Estimated by a model fitted to DFT

| Crystal | Space group | System | Method | Result |
|---|---|---|---|---|
| β-Ga2O3 | C2/m | La on Ga's site next to S on O's site | surrogate HSE06 hybrid DFT | binding energy (neutral pair from neutral constituents, energy released on pairing) -0.24 eV |
| monoclinic InGaZnO4 | No. 10 | Zn–In defect pair (Zn_Ga–In_Zn), alloy in an ordered configuration | estimated HSE06 hybrid DFT | binding energy (EF = Ev + Eg/2, energy released on pairing) 0.48 eV |
| GaP | - | vacancy–As defect pair (v_P–As_Ga) | ML-HSE06 hybrid DFT | binding energy (As_Ga^+2 + v_P^+1 ⇌ (As_Ga-v_P)^+3, energy released on pairing) 0.17 eV |
| Si | - | Fe–Cl defect pair (Fe_i–Cl_i) | ML-HSE06 hybrid DFT | binding energy (Cl_i^+1 + Fe_i^+1 ⇌ (Cl_i-Fe_i)^+2, energy released on pairing) 0.01 eV |